Compound, Theory, Remark, Result
Ta0.43Ni0.17W0.15B0.25 metallic glass, ML-DFT-r2SCAN, a learned potential made the glass; the modulus is about 15% above a fully relaxed glass's, tensile modulus 221 GPa
a-Si0.45Ti0.33B0.22O1.89, ML-r²SCAN+rVV10, a learned potential made the glass, mass density ρm 2.6 g/cc